Estimated by a model fitted to DFT

* BaTe3(001) covered by Bi2OS2(001): ML-predicted r2SCAN+rVV10 work of separation 0.24 J/m²
* Fm-3m Au(100) on P63/mmc Ti2GaC(0001): ML-predicted r2SCAN+rVV10 work of separation 4.39 J/m²
* CoSi(100) covered by HfIr3(100): ML-predicted r2SCAN+rVV10 work of separation 4.78 J/m²
* Os(0001)–MgGa2O4(001) interface: ML-predicted r2SCAN+rVV10 (remark: this method failed a lab check: a work of adhesion's change between two substrates) work of separation 1.17 J/m²
* GaSb(111)A covered by hexagonal BN(0001): ML-predicted r2SCAN+rVV10 work of separation 0.29 J/m²
* AuSn4(010) covered by TaC(100): ML-predicted r2SCAN+rVV10 work of separation 1.23 J/m²
* cubic C(110) covered by SrCO3(101): ML-predicted r2SCAN+rVV10 work of separation 0.65 J/m²
* KZnF3(100) covered by Ta(100): ML-predicted r2SCAN+rVV10 (remark: this method failed a lab check: work of separation) work of separation 2.07 J/m²
* CoGe(001) covered by bcc W(110): ML-predicted r2SCAN+rVV10 work of separation 4.53 J/m²
* Sr(001) on MgB2(10−11) (aluminium diboride structure): ML-predicted r2SCAN+rVV10 (remark: this method has passed no lab check, and failed one on pairs that react) work of separation 1.55 J/m²
* Fm-3m Pt(100) on R-3m LiCoO2(0001): ML-predicted r2SCAN+rVV10 (remark: this method failed a lab check: work of separation) work of separation 1.24 J/m²
* LaRh2(100) covered by FeCo(110): ML-predicted r2SCAN+rVV10 work of separation 3.25 J/m²
* hexagonal Co(0001) covered by Zr2Ni(101): ML-predicted r2SCAN+rVV10 work of separation 3.99 J/m²
* TiSi(001) covered by LaH2(110): ML-predicted r2SCAN+rVV10 work of separation 1.57 J/m²
* Fm-3m InTe(100) on Fm-3m Pt(111): ML-predicted r2SCAN+rVV10 work of separation 2.13 J/m²
* Os(10-10) covered by TiN(100): ML-predicted r2SCAN+rVV10 work of separation 3.08 J/m²
* IrO2(101) covered by Mo2GaC(0001): ML-predicted r2SCAN+rVV10 work of separation 5.03 J/m²
* CaF2(111) covered by Ta2Si(112): ML-predicted r2SCAN+rVV10 (remark: this method failed a lab check: work of separation) work of separation 0.79 J/m²
* R3m Sb2TeSe2(0001) on F-43m ZnSe(111)B: ML-predicted r2SCAN+rVV10 work of separation 0.39 J/m²
* Ce(001)–ZrSi(111) interface: ML-predicted r2SCAN+rVV10 (remark: this method has passed no lab check, and failed one on pairs that react) work of separation 2.66 J/m²
* GdAlO3(100) covered by Rh2O3(010): ML-predicted r2SCAN+rVV10 work of separation 2.97 J/m²
* Hf3Si2(110) covered by DyH2(111): ML-predicted r2SCAN+rVV10 work of separation 2.29 J/m²
* TaO2(100) covered by Mo(100): ML-predicted r2SCAN+rVV10 work of separation 2.39 J/m²
* V(110) on YB6(111) (calcium hexaboride structure): ML-predicted r2SCAN+rVV10 (remark: this method has passed no lab check, and failed one on pairs that react) work of separation 4.05 J/m²
* hexagonal CdSe(10-10) covered by TiB(001): ML-predicted r2SCAN+rVV10 (remark: this method failed a lab check: work of separation) work of separation 1.91 J/m²
* Fd-3m HfW2(100) on P-43m Cu3NbS4(110): ML-predicted r2SCAN+rVV10 (remark: this method failed a lab check: work of separation) work of separation 2.68 J/m²
* Cr3C2(001) covered by Pt3Ge(101): ML-predicted r2SCAN+rVV10 work of separation 4.01 J/m²
* Pnma AlO2H(100) on F-43m CdS(110): ML-predicted r2SCAN+rVV10 work of separation 0.6 J/m²
* RuAl(110) on ZrSi(111) (FeB structure): ML-predicted r2SCAN+rVV10 (remark: this method has passed no lab check, and failed one on pairs that react) work of separation 3.59 J/m²
* NiAl(110)–NbN(110) interface: ML-predicted r2SCAN+rVV10 (remark: this method has passed no lab check, and failed one on pairs that react) work of separation 2.82 J/m²
* cubic CsPbBr3(100) covered by Cs(100): ML-predicted r2SCAN+rVV10 (remark: this method failed a lab check: work of separation) work of separation 0.62 J/m²
* Pb(001)–ZrC(001) interface: ML-predicted r2SCAN+rVV10 (remark: this method has passed no lab check, and failed one on pairs that react) work of separation 1.02 J/m²